Surrogate-model predictions

YGa2(11-20) (P6/mmm)/Pm(0001) (P6_3/mmc) junction by ML-estimated r2SCAN+rVV10 → work of separation 2.36 J/m²
Be(0001) (P6_3/mmc)/ZrRh3(100) (Pm-3m) junction by ML-estimated r2SCAN+rVV10 → work of separation 4.84 J/m²